Surrogate-model predictions

formula & theory & remark & result \\
\hline
P42/n Ag4SiO4(111) on Fm-3m HfO2(110) & surrogate r2SCAN+rVV10 & - & separation work 1.54 J m⁻² \\
FeB-type ZrGe(110) grown on tetragonal Cu2CdSnS4(001) & surrogate r2SCAN+rVV10 & this method failed a lab check: work of separation & separation work 1.17 J m⁻² \\
Fd-3m YPt2(111) on P63/mmc MoS2(0001) & surrogate r2SCAN+rVV10 & this method failed a lab check: work of separation & separation work 1.5 J m⁻² \\
orthorhombic NbB(111) grown on tetragonal ZnF2(101) & surrogate r2SCAN+rVV10 & this method failed a lab check: work of separation & separation work 1.76 J m⁻² \\
cubic PtP2(110) grown on cubic perovskite KTaO3(110) & surrogate r2SCAN+rVV10 & - & separation work 1.38 J m⁻² \\
hexagonal TaSi2(10-11) grown on hexagonal LiPd(10-11) & surrogate r2SCAN+rVV10 & - & separation work 3.09 J m⁻² \\
orthorhombic Ag3Sn(100) grown on CsCl-type ErMg(111) & surrogate r2SCAN+rVV10 & - & separation work 2.32 J m⁻² \\
face-centered cubic Pb(100) grown on tetragonal Pd4S(001) & surrogate r2SCAN+rVV10 & - & separation work 2.72 J m⁻² \\
Na(110) in contact with CaO(110) & surrogate r2SCAN+rVV10 & this method failed a lab check: a work of adhesion's change between two substrates & ideal work of separation (W_sep) 0.84 J m⁻² \\
cubic Pd3Sn(100) grown on 2H delafossite AgAlO2(10-10) & surrogate r2SCAN+rVV10 & this method failed a lab check: work of separation & separation work 1.26 J m⁻² \\
cubic Ge(100) grown on orthorhombic Sr3P4(110) & surrogate r2SCAN+rVV10 & - & separation work 1.18 J m⁻² \\
hexagonal NbAu2(10-10) grown on tetragonal NbAs(001) & surrogate r2SCAN+rVV10 & - & separation work 4.68 J m⁻² \\
K(110) in contact with BaF2(110) & surrogate r2SCAN+rVV10 & this method failed a lab check: a work of adhesion's change between two substrates & ideal work of separation (W_sep) 0.4 J m⁻² \\
cubic InP(111)B grown on B3 AlSb(111)A & surrogate r2SCAN+rVV10 & - & separation work 2.26 J m⁻² \\
I-43d Cu15Si4(100) on Fm-3m PbS(100) & surrogate r2SCAN+rVV10 & this method failed a lab check: work of separation & separation work 1.27 J m⁻² \\
Pm-3m MgPd(110) on P42/mnm IrO2(101) & surrogate r2SCAN+rVV10 & - & separation work 2.81 J m⁻² \\
CrSi2-type TaGe2(0001) grown on hexagonal WSe2(0001) & surrogate r2SCAN+rVV10 & this method failed a lab check: work of separation & separation work 0.6 J m⁻² \\
cubic Ba3SnO(100) grown on tetragonal ZrS(001) & surrogate r2SCAN+rVV10 & - & separation work 1 J m⁻² \\
P63/mmc ZrNi3(10-10) on Pnma BaI2(100) & surrogate r2SCAN+rVV10 & this method failed a lab check: work of separation & separation work 0.88 J m⁻² \\
Ir(001) in contact with PtCoO2(01−12) & surrogate r2SCAN+rVV10 & this method has passed no lab check, and failed one on pairs that react & ideal work of separation (W_sep) 3.09 J m⁻² \\
orthorhombic Mo2C(010) grown on hexagonal HfB2(0001) & surrogate r2SCAN+rVV10 & - & separation work 5.24 J m⁻² \\
R-3m BaGeF6(10-10) on Fm-3m BaF2(111) & surrogate r2SCAN+rVV10 & - & separation work 0.36 J m⁻² \\
α-Co2Si(101) grown on rhombohedral Sb2TeSe2(0001) & surrogate r2SCAN+rVV10 & this method failed a lab check: work of separation & separation work 1.55 J m⁻² \\
hexagonal TiSe(10-10) grown on trigonal MgBr2(0001) & surrogate r2SCAN+rVV10 & this method failed a lab check: work of separation & separation work 0.18 J m⁻² \\